* SrO(100) on CuInO2(01-12): ML-r²SCAN+rVV10 with HSE06 band edges valence band step from CuInO2 to SrO -1.14 eV
* rhombohedral BaTiO3(11-20) on ZnGeAs2(110): ML-r²SCAN+rVV10 with HSE06 band edges valence band step from ZnGeAs2 to BaTiO3 -3.66 eV
* trigonal Pr2O3(0001) on NdOF(0001) [R-3m]: ML-r²SCAN+rVV10 with HSE06 band edges (remark: 4f levels left out) valence band step from NdOF to Pr2O3 0.30 eV
* F-43m AlSb(110) on Pnnm FeAs2(101): ML-r²SCAN+rVV10 with HSE06 band edges valence band step from FeAs2 to AlSb -0.03 eV
* Mg4Nb2O9(0001) on RhF3(01-12): ML-r²SCAN+rVV10 with HSE06 band edges valence band step from RhF3 to Mg4Nb2O9 0.79 eV
* cubic CdSe(100) on PbF4(001): ML-r²SCAN+rVV10 with HSE06 band edges valence band step from PbF4 to CdSe 3.37 eV
* SrSe(100) on InP(100): ML-r²SCAN+rVV10 with HSE06 band edges valence band step from InP to SrSe -0.88 eV
* P41212 SiO2(101) on Pnnm FeSe2(101): ML-r²SCAN+rVV10 with HSE06 band edges valence band step from FeSe2 to SiO2 -3.31 eV